* β-Al0.25In0.5Ga1.25O3/β-Al0.75In0.25GaO3 heterostructure on β-Ga2O3(−201): an ML model of a dielectric-dependent hybrid with spin–orbit coupling (remark: this method failed a lab check) hole barrier from the first layer into the second 0.3 eV
* LaYO3/La0.5Bi0.5In0.5Y0.5O3 on Ba0.5Sr0.5HfO3(001): an ML model of a dielectric-dependent hybrid with spin–orbit coupling (remark: this method failed a lab check) hole barrier from the first layer into the second -0.7 eV
* β-(In0.125Ga0.875)2O3/β-(Al0.375Ga0.625)2O3 heterostructure on β-In0.25Ga1.75O3(010): an ML model of a dielectric-dependent hybrid with spin–orbit coupling (remark: this method failed a lab check) hole barrier from the first layer into the second -0.1 eV
* BiAl0.25Sc0.75O3/KNbO3 heterostructure on SrTiO3(001): an ML model of a dielectric-dependent hybrid with spin–orbit coupling (remark: this method failed a lab check) hole barrier from the first layer into the second 0.9 eV
* K0.5Na0.5TaO3/Sr0.5Ca0.5HfO3 heterostructure on KTa0.5Nb0.5O3(001): an ML model of a dielectric-dependent hybrid with spin–orbit coupling (remark: this method failed a lab check) hole barrier from the first layer into the second 0.3 eV
* AgTa0.5Nb0.5O3/K0.5Ag0.5TaO3 heterostructure on SrTiO3(001): an ML model of a dielectric-dependent hybrid with spin–orbit coupling (remark: this method failed a lab check) hole barrier from the first layer into the second 0.5 eV
* β-(Al0.75Ga0.25)2O3/β-AlGaO3 heterostructure on β-Al0.25Ga1.75O3(010): an ML model of a dielectric-dependent hybrid with spin–orbit coupling (remark: this method failed a lab check) hole barrier from the first layer into the second -0.1 eV
* KTa0.5Sb0.5O3/Ba0.5Ca0.5Zr0.25Hf0.75O3 on SrZr0.25Ti0.75O3(001): an ML model of a dielectric-dependent hybrid with spin–orbit coupling (remark: this method failed a lab check) hole barrier from the first layer into the second -0.2 eV
* Ba0.5Ca0.5TiO3/CaHfO3 heterostructure on Ba0.5Pb0.5ZrO3(001): an ML model of a dielectric-dependent hybrid with spin–orbit coupling (remark: this method failed a lab check) hole barrier from the first layer into the second 0.8 eV
* β-Al1.25In0.5Ga0.25O3/β-(In0.125Ga0.875)2O3 heterostructure on β-Al1.25In0.25Ga0.5O3(001): an ML model of a dielectric-dependent hybrid with spin–orbit coupling (remark: this method failed a lab check) hole barrier from the first layer into the second -0.1 eV
* β-Al0.75In0.5Ga0.75O3/β-Al1.25In0.25Ga0.5O3 on β-Al0.75Ga1.25O3(001): an ML model of a dielectric-dependent hybrid with spin–orbit coupling (remark: this method failed a lab check) hole barrier from the first layer into the second 0.4 eV
* KNbO3/LaAl0.25Sc0.75O3 heterostructure on SrSnO3(001): an ML model of a dielectric-dependent hybrid with spin–orbit coupling (remark: this method failed a lab check) hole barrier from the first layer into the second 0.2 eV
* KNbO3/LaAl0.5Lu0.5O3 heterostructure on SrZrO3(001): an ML model of a dielectric-dependent hybrid with spin–orbit coupling (remark: this method failed a lab check) hole barrier from the first layer into the second 0.1 eV
* Sr0.5Pb0.5SnO3/NaSbO3 heterostructure on SrHf0.5Ti0.5O3(001): an ML model of a dielectric-dependent hybrid with spin–orbit coupling (remark: this method failed a lab check) hole barrier from the first layer into the second 1.1 eV
* β-Al0.75In0.5Ga0.75O3/β-Al1.25In0.5Ga0.25O3 heterostructure on β-Al1.25In0.25Ga0.5O3(−201): an ML model of a dielectric-dependent hybrid with spin–orbit coupling (remark: this method failed a lab check) hole barrier from the first layer into the second 0.2 eV
* BiScO3/CaZrO3 heterostructure on BaSn0.25Ti0.75O3(001): an ML model of a dielectric-dependent hybrid with spin–orbit coupling (remark: this method failed a lab check) hole barrier from the first layer into the second 1.2 eV